In2SbP [I-42d], (110) surface by ML-r2SCAN+rVV10 -> E_vac − E_VBM 5.05 eV
(102)-oriented tetragonal CaBeSi2S6 surface [P4/nbm, tetragonal] by ML-r2SCAN+rVV10 -> E_vac − E_VBM 6.03 eV
Cu2ZnSnSe4 [I-42m], (001) surface by ML-r2SCAN+rVV10 -> E_vac − E_VBM 4.93 eV
La7SnTa7MoO32 [P1], (-111) surface by ML-r²SCAN -> E_vac − E_VBM 5.14 eV
(10-17)-oriented rhombohedral ZnMnO2 surface [R-3m, rhombohedral] by ML-r²SCAN -> E_vac − E_VBM 3.98 eV
(0001)-oriented rhombohedral BaHf(InO3)2 surface [R-3, rhombohedral] by ML-r²SCAN -> E_vac − E_VBM 3.94 eV
(10-10)-oriented trigonal Sr4FeRh2O9 surface [P321, trigonal] by ML-r2SCAN+U -> E_vac − E_VBM 3.15 eV
(100)-oriented tetragonal Sc2Si2SnO9 surface [I4_1md, tetragonal] by ML-r²SCAN -> E_vac − E_VBM 7.41 eV